Estimates, from a fitted model

For each compound: ML-estimated thermal conductivity [W/(cm K)]; ML-estimated highest optical phonon frequency [cm⁻¹]; ML-estimated volume per atom [Å³]; ML-estimated Debye characteristic temperature [kelvins]; ML-estimated bulk modulus [GPa]
K3InS3 (C2/c), 0.0122 318 29.8 210 21.6
LaEu5, 0.0191 107 46.4 121 12.8
Zn0.75Mg0.25Se (P63mc), 0.0435 307 23.5 265 60
Zn0.85S0.9Ga0.15P0.1, 0.0368 410 19.93 344 74
Mg0.74Zn0.26O, 0.097 559 9.50 767 160
Tl3PS3, 0.00451 468 26.1 121 21.0
RbHgP, 0.0177 275 29.6 180 30.0
Li2SeS3, 0.0165 441 19.19 300 28.6
Mn3Sn2S6, 0.0169 323 20.5 260 44.4
SrFPbBiSe3 (P4/nmm), 0.0070 228 26.2 185 44.7
MnNaTl, 0.0319 215 23.3 183 33.5
Ba2S7, 0.0132 486 25.5 238 31.3
Ba3Ca6Ga4Ag3P11, 0.0165 339 23.1 312 55
Er2Se2O7, 0.0283 815 13.91 335 92
CH6ScF4N3, 0.0174 3392 10.08 336 22.4
PbCd2Hf2Se7, 0.0058 220 25.5 188 48.7
Li0.2Cd0.98Zn0.02P2, 0.0215 490 21.8 293 56
YbTi2Al5Co2, 0.079 412 15.76 425 116
BaZn2F6, 0.0201 502 13.55 334 67
NaEuAsS3, 0.0112 368 24.1 233 31.6
Sc3Al5O12 (Ia-3d), 0.110 877 9.97 818 198
Cd2In4Ag3Bi3Te14, 0.0053 162 31.6 157 34.8
CsBaNdTe3, 0.0095 144 41.8 146 22.8
Ni2GeS4, 0.0322 404 16.72 354 88
Zr0.0388Hf0.9312S2, 0.065 335 22.3 232 38.4
Mn3Si2Bi6, 0.0339 334 26.3 145 41.0
SeCoIrO, 0.120 539 14.46 236 126
TbScS3, 0.0150 359 21.0 327 84
Sr2SiSe2S2, 0.0101 521 26.0 244 39.0
Na2Sn3ZnSe8, 0.0084 268 28.3 168 22.6
BaZr(PO4)2 (C2/m), 0.0288 1195 14.63 403 56
Cs4Hg3Br10, 0.00331 211 37.9 111 15.2